Estimates for ideal, clean interfaces

{"compound": "I-4 Cu2ZnSnS4(001) on F-43m BeTe(100)", "method": "ML-estimated r2SCAN+rVV10", "W_sep [J/m²]": 1.8}
{"compound": "cubic potassium hexachloropalladate(IV) (111)/rhombohedral Ba2NF (01-12) junction", "method": "ML-estimated r2SCAN+rVV10", "W_sep [J/m²]": 1}